ML estimates for possibly hypothetical materials (not calculations):

ML-r2SCAN with HSE06 band edges run on YGa6 on Si(110) (remark: this method failed a lab check) finished: electron barrier = 0.51 eV
ML-r2SCAN with HSE06 band edges run on SnP3 on Si(100), with segregated N (remark: this method failed a lab check) finished: electron barrier = 0.27 eV
ML-r2SCAN with HSE06 band edges run on Ni4B3 on GaN(000-1) (remark: this method failed a lab check) finished: electron barrier = 0.44 eV
ML-r2SCAN with HSE06 band edges run on TiPdGe on Ga2AsP(001) (remark: this method failed a lab check) finished: electron barrier = 0.98 eV
ML-r2SCAN with HSE06 band edges run on Mo2B on GaAs(100) (remark: this method failed a lab check) finished: electron barrier = 0.63 eV
ML-r2SCAN with HSE06 band edges run on Ru2B3 on β-Ga2O3(001) (remark: this method failed a lab check) finished: electron barrier = 0.42 eV
ML-r2SCAN with HSE06 band edges run on MoAl5 on InAs(100) (remark: this method failed a lab check) finished: electron barrier = -0.50 eV
ML-r2SCAN with HSE06 band edges run on YIn3 on H-terminated diamond(100) (remark: this method failed a lab check) finished: electron barrier = 4.58 eV
ML-r2SCAN with HSE06 band edges run on MgAg on 6H-SiC(0001) (remark: this method failed a lab check) finished: electron barrier = 1.19 eV
ML-r2SCAN with HSE06 band edges run on TaNi2Ga on Ge(110) (remark: this method failed a lab check) finished: electron barrier = 0.48 eV
ML-r2SCAN with HSE06 band edges run on Yb3Ge5 on GaSb(100) (remark: this method failed a lab check) finished: electron barrier = 0.11 eV
ML-r2SCAN with HSE06 band edges run on MgY on ZnSe(110) (remark: this method failed a lab check) finished: electron barrier = 0.36 eV
ML-r2SCAN with HSE06 band edges run on K on 4H-SiC(000-1) (remark: this method failed a lab check) finished: electron barrier = 3.13 eV
ML-r2SCAN with HSE06 band edges run on Ca2In on ZnO(000-1) (remark: this method failed a lab check) finished: electron barrier = -0.01 eV
ML-r2SCAN with HSE06 band edges run on Rh2Si on AlGaN2(000-1) (remark: this method failed a lab check) finished: electron barrier = 2.04 eV
ML-r2SCAN with HSE06 band edges run on Hf2Pd on α-Ga2O3(0001) (remark: this method failed a lab check) finished: electron barrier = -0.05 eV
ML-r2SCAN with HSE06 band edges run on InBi on InGaP2(110) (remark: this method failed a lab check) finished: electron barrier = 1.07 eV
ML-r2SCAN with HSE06 band edges run on Zr2Ag on F-terminated diamond(100) (remark: this method failed a lab check) finished: electron barrier = 0.56 eV
ML-r2SCAN with HSE06 band edges run on YPb3 on InAs(001) (remark: this method failed a lab check) finished: electron barrier = -0.71 eV
ML-r2SCAN with HSE06 band edges run on YGa2 on β-Ga2O3(-201) (remark: this method failed a lab check) finished: electron barrier = -0.22 eV
ML-r2SCAN with HSE06 band edges run on MoAl5 on AlGaSb2(001) (remark: this method failed a lab check) finished: electron barrier = 0.40 eV
ML-r2SCAN with HSE06 band edges run on TaPd3 on Ge(111) (remark: this method failed a lab check) finished: electron barrier = 0.62 eV
ML-r2SCAN with HSE06 band edges run on HfGe on GaP(100) (remark: this method failed a lab check) finished: electron barrier = 1.03 eV
ML-r2SCAN with HSE06 band edges run on PtZn on AlN(000-1) (remark: this method failed a lab check) finished: electron barrier = 3.38 eV
ML-r2SCAN with HSE06 band edges run on ZrGa2 on O-terminated diamond(100) (remark: this method failed a lab check) finished: electron barrier = 3.27 eV
ML-r2SCAN with HSE06 band edges run on ScSb on 4H-SiC(000-1) (remark: this method failed a lab check) finished: electron barrier = 1.81 eV
ML-r2SCAN with HSE06 band edges run on ScAu on AlN(0001) (remark: this method failed a lab check) finished: electron barrier = 2.87 eV
ML-r2SCAN with HSE06 band edges run on NbSn2 on ZnO(10-10) (remark: this method failed a lab check) finished: electron barrier = -0.09 eV
ML-r2SCAN with HSE06 band edges run on La2Sb on Si(110), with segregated Er (remark: this method failed a lab check; 4f levels left out) finished: electron barrier = 0.36 eV
ML-r2SCAN with HSE06 band edges run on MgAg on SiGe(110) (remark: this method failed a lab check) finished: electron barrier = 0.73 eV
ML-r2SCAN with HSE06 band edges run on Ni3Sn4 on Cd2SeTe(110) (remark: this method failed a lab check) finished: electron barrier = 0.05 eV
ML-r2SCAN with HSE06 band edges run on NiSi2 on α-Ga2O3(0001) (remark: this method failed a lab check) finished: electron barrier = 0.56 eV